- 6H SiC(0001)B/KDyS<sub>2</sub>(10-14) interface: ML-r2SCAN+rVV10 with HSE06 band edges (remark: 4f levels left out) valence band lineup (SiC measured from KDyS<sub>2</sub>) 0.63 eV
- KCl(100)/YScO<sub>3</sub>(100) interface, lattice match 2: ML-r2SCAN+rVV10 with HSE06 band edges valence band lineup (KCl measured from YScO<sub>3</sub>) -1.39 eV